Estimates for ideal, clean interfaces

[estimated r2SCAN+rVV10] rhombohedral PtTe(0001)/cubic AuZn(100) interface: interface separation energy = 1.18 J/m²
[estimated r2SCAN+rVV10] Fm-3m YB12(100) on Cmcm Ta3N5(110) (remark: this method failed a lab check: work of separation): interface separation energy = 2.19 J/m²